Estimated by a model fitted to DFT

Compound  Space group  System  Theory  Result
Rh  Fm-3m  In on the Rh site paired with a Rh vacancy, fcc  surrogate r2SCAN  migration barrier 1.99 eV
germanium  -  Co on the Ge site paired with a Ge vacancy [+2]  ML-predicted r2SCAN  hopping barrier for long-range diffusion 0.98 eV